crystal, symmetry, case, method, frequency below which phonons contribute 90% of κL [cm⁻¹]
ZnB2GeN4, "I-42m, #121", for T = 300 K, ML-DFT-r2SCAN, 272
GeF4, I4/mmm, at 300 K, ML-r2SCAN+rVV10, 274
CdCuGeO4, Cmc21, at 300 K, ML-DFT-r2SCAN, 177
KMgBi2S5, Cm, at 300 K, ML-r2SCAN+rVV10, 106
IrLu2O6, "P4_2/mnm, #136", for T = 300 K, ML-DFT-r2SCAN, 128
Ca3Ba6B6S20, "I4_1/a, #88", for T = 300 K, ML-r2SCAN+rVV10, 90
InPbO4, P2/c, at 300 K, ML-DFT-r2SCAN, 148
Sc2Y3H5Se5, "P-6m2, #187", for T = 300 K, ML-r2SCAN+rVV10, 157
GaCoMnO4, "P4_122, #91", for T = 300 K, ML-r2SCAN+U, 149
Cr4FeSn3P4O24, P-4m2, at 300 K, ML-r2SCAN+U, 193
Mn3SiS4F2, "Pnma, #62", for T = 300 K, ML-r2SCAN+U, 132
V2MgCu2O8, "C2/m, #12", for T = 300 K, ML-r2SCAN+U, 231
Ca2Zr2TeMoO12, "Cmc2_1, #36", for T = 300 K, ML-DFT-r2SCAN, 244
Th3Te2S14, "P1, #1", for T = 300 K, ML-r2SCAN+rVV10, 66.5
ZnCaAsI, "P4/nmm, #129", for T = 300 K, ML-DFT-r2SCAN, 144
LiMnO5As, "P-1, #2", for T = 300 K, ML-r2SCAN+U, 270
Si2TeSe3, "Pm, #6", for T = 300 K, ML-r2SCAN+rVV10, 181
MgCaS2, "R-3m, #166", for T = 300 K, ML-r2SCAN+rVV10, 235
Sm2As4O9, P1, at 300 K, ML-DFT-r2SCAN, 125
MnCuCoO4, "C2/m, #12", for T = 300 K, ML-DFT-r2SCAN, 198
RbAgMg2F6, P4/mmm, at 300 K, ML-DFT-r2SCAN, 373
CrAuGeS3, "Cmcm, #63", for T = 300 K, ML-DFT-r2SCAN, 160
InMg6LiO8, "P4/mmm, #123", for T = 300 K, ML-DFT-r2SCAN, 297
In4ZnScAsS6, "C2, #5", for T = 300 K, ML-r2SCAN+rVV10, 83
ZnCuLuTe3, "R3m, #160", for T = 300 K, ML-r2SCAN+rVV10, 64.2
SnAl4F16, "R-3c, #167", for T = 300 K, ML-DFT-r2SCAN, 275
Ni2TiAs4O14, "C2/c, #15", for T = 300 K, ML-r2SCAN+U, 178
Cr5Ca5Sr4Ba6N20, "Pmn2_1, #31", for T = 300 K, ML-DFT-r2SCAN, 153
Nb2Mn3O8, "Cmce, #64", for T = 300 K, ML-r2SCAN+U, 145
MoSnRuO6, P42nm, at 300 K, ML-r2SCAN+U, 193
PdSe, "P4_2/m, #84", for T = 300 K, ML-DFT-r2SCAN, 95
NiTl18Se3O38, "I4/mcm, #140", for T = 300 K, ML-DFT-r2SCAN, 206